crystal	symmetry	theory	reflectance at 650 nm [%]
Ti3RhIr2In2Al	Amm2	ML-r²SCAN	55.8
Ga7Hf8Ir8Si	R-3, No. 148	ML-r²SCAN	47.2
MgPt2Zn6	C2/m, No. 12	ML-r²SCAN	65.9
CoMn2Pt8	C2/m, No. 12	ML-r²SCAN	66.8
BiP3Zr4	Pm-3m, No. 221	ML-r2SCAN+rVV10	45.6
Ag2Ca5Pd	Pbam, No. 55	ML-r²SCAN	73.3
HgTeO4	Cmmm	ML-r2SCAN+rVV10	16.6
Ge2P2Pt8C3N	P321	ML-r²SCAN	51.1
B4Ba2Ge2Ir3	I4mm, No. 107	ML-r²SCAN	41.2
EuYbGe4Sb7	P63mc	ML-r²SCAN	46.0
Al2AuPt2	Immm, No. 71	ML-r²SCAN	56.9
TbZrCu2Au2	Pnma	ML-r²SCAN	53.8
Pt4In2Sb	R-3m	ML-r²SCAN	63.3
Ta24VW7	Fmmm, No. 69	ML-r²SCAN	53.8
Ca2Mg3Mn2AsN5	P4/mmm	ML-r²SCAN	24.7
Al2BiCa2Nb	P42/nnm, No. 134	ML-r²SCAN	47.6